Surrogate-model predictions

ML-estimated HSE06 run on monoclinic ZrO2, single Sc atom replacing Zr paired with Zr at a site normally held by O at nearest-neighbour distance (remark: shallow levels aren't counted) finished: transition level above valence band (-1/-2) = 4.84 eV
surrogate HSE06 run on corundum (Al2O3), nearest-neighbor pair of an oxygen atom at an interstitial site and substitutional zinc on the aluminum sublattice (remark: shallow levels aren't counted) finished: -1/-3 level relative to the VBM = 4.65 eV
ML-estimated HSE06 run on zinc-blende GaAs (F-43m), Ti at a Ga site paired with Zn replacing a Ga atom (remark: shallow levels aren't counted) finished: transition level above valence band (0/-1) = 0.97 eV
ML-predicted HSE06 run on monoclinic hafnia, pair made of Al substituting for Hf and an interstitial vanadium atom (remark: shallow levels aren't counted) finished: transition level above valence band (+3/+2) = 0.04 eV
ML-predicted HSE06 run on 4H-SiC, As_C-O_C complex (remark: shallow levels aren't counted) finished: thermodynamic +3/+1 level above the valence band = 1.31 eV
ML-estimated HSE06 run on wurtzite GaN, O on N's site next to interstitial Mn (remark: shallow levels aren't counted) finished: transition level above valence band (+3/+2) = 0.9 eV
estimated HSE06 run on α-quartz SiO2, aluminum in place of one silicon atom paired with a hydrogen atom at an interstitial site (remark: shallow levels aren't counted) finished: 0/-2 level, VBM-referenced = 6.41 eV
ML-estimated HSE06 run on cubic BN, first-neighbour pair formed by the S_N substitutional defect and Cl at a site normally held by N (remark: shallow levels aren't counted) finished: location of ε(+1/0) above the valence band edge = 5.74 eV
surrogate HSE06 run on silicon, one Mn atom in an interstitial position immediately neighbouring the S_Si substitutional defect (remark: shallow levels aren't counted) finished: +2/+1 level, VBM-referenced = 0.12 eV
ML-estimated HSE06 run on bixbyite In2O3, first-neighbour pair formed by B at a site normally held by In and the Y_In substitutional defect (remark: shallow levels aren't counted) finished: +1/0 ionization level above the VBM = 0.75 eV
ML-predicted HSE06 run on orthorhombic Si2N2O, Cl on O's site next to Na on Si's site (remark: shallow levels aren't counted) finished: thermodynamic -2/-4 level above the valence band = 6.29 eV